| crystal | method | remark | W_sep [J m-2] |
|---|---|---|---|
| hexagonal AlN(10-10)/tetragonal Ba₂Nb₅O₉(001) interface | ML-r2SCAN+rVV10 | this method failed a lab check | 1.78 |
| rhombohedral perovskite CsGeI₃(11-20)/rhombohedral LaAlO₃(10-14) interface | ML-r2SCAN+rVV10 | this method failed a lab check | 0.37 |
| monoclinic HfS₃(001)/trigonal HfS₂(0001) interface | ML-r2SCAN+rVV10 | this method failed a lab check | 0.29 |
| Im-3m Na(110) on I4/mmm VNi3(101) | ML-r2SCAN+rVV10 | this method failed a lab check | 1.71 |
| trigonal La₂O₂Se(01-11)/tetragonal BaNb₄O₆(001) interface | ML-r2SCAN+rVV10 | this method failed a lab check | 1.23 |
| face-centered cubic Al(111)/rhombohedral CuInO₂(01-12) interface | ML-r2SCAN+rVV10 | this method failed a lab check | 1.53 |
| I4/mcm CuAl2(110) on P42/mnm SnO2(100) | ML-r2SCAN+rVV10 | this method failed a lab check | 2.60 |
| F-43m AlSb(100) on Cmm2 V2MoO8(010) | ML-r2SCAN+rVV10 | this method failed a lab check | 2.13 |
| tetragonal Nb₃Si₂(110)/hexagonal Ru₇B₃(10-10) interface | ML-r2SCAN+rVV10 | this method failed a lab check | 5.43 |
| orthorhombic ScGe₂(010)/orthorhombic MoGe₂(100) interface | ML-r2SCAN+rVV10 | this method failed a lab check | 2.78 |
| fcc Cu(100)/cubic SrF₂(111) interface | ML-r2SCAN+rVV10 | this method failed a lab check | 0.52 |
| GdFeO3-type SrRuO₃(010)/cubic TaN(100) interface | ML-r2SCAN+rVV10 | this method failed a lab check | 4.20 |
| cubic Laves phase PrMg₂(111)/tetragonal Ca₄As₂O(001) interface | ML-r2SCAN+rVV10 | this method failed a lab check | 0.98 |
| t-ZrO₂(101)/cubic CoAl(110) interface | ML-r2SCAN+rVV10 | this method failed a lab check | 1.81 |
| cubic HfN(100)/hexagonal Ti(0001) interface | ML-r2SCAN+rVV10 | this method failed a lab check | 3.36 |
| hexagonal Mg(0001)/low-BaSi₂O₅(100) interface, lattice match 2 | ML-r2SCAN+rVV10 | this method failed a lab check | 0.27 |